These calculated values have been blurred a little, so none is exact

## bixbyite scandium oxide, nitrogen–fluorine complex (N_O–F_O)
approximate DFT-HSE06 results
double donor level (2+/+) above Ev: 1.6 eV